| Compound | Symmetry | Case | Functional | Antisite pair formation energy (nearby sites) [eV] |
|---|---|---|---|---|
| monoclinic La₂IrGa | P2₁/m | Ir–Ga exchange defect, charge: 0 | ML-r²SCAN | 0.60 |
| cubic Ni₃HgSe₄ | P-43m | Ni–Hg exchange defect, charge: 0 | ML-r2SCAN+rVV10 | 0.61 |
| orthorhombic Al₂GeO₅ | Cmcm | Al–Ge exchange defect, charge: 0 | ML-r²SCAN | 0.35 |
| hexagonal Zr₂Zn₂Sn | P-62m | Sn–Zn exchange defect, charge: 0 | ML-r²SCAN | 0.91 |
| orthorhombic AlAsSe₃ | Pnma | As–Al exchange defect, charge: 0 | ML-r2SCAN+rVV10 | 0.87 |
| orthorhombic NbCoSi | Pnma | Co–Nb exchange defect, charge: 0 | ML-r²SCAN | 3.40 |
| C49 TiGe₂ | - | Ge–Ti exchange defect, charge: 0 | ML-r²SCAN | 3.15 |
| monoclinic Pd₅Te₇ | C2/m | Te–Pd exchange defect, charge: 0 | ML-r²SCAN | 1.69 |
| cubic IrPt₇ | Fm-3m | Pt–Ir exchange defect, charge: 0 | ML-r²SCAN | -0.10 |
| rhombohedral Ti₃VTe₆ | R-3 | Ti–Te exchange defect, charge: 0 | ML-r2SCAN+rVV10 | 5.03 |
| Ba7CdTa32O88 | P312 | Cd and Ba on each other's sites, charge: 0 | ML-r²SCAN | 1.40 |
| tetragonal YHfGa | P4/nmm | Hf–Ga exchange defect, charge: 0 | ML-r²SCAN | 1.94 |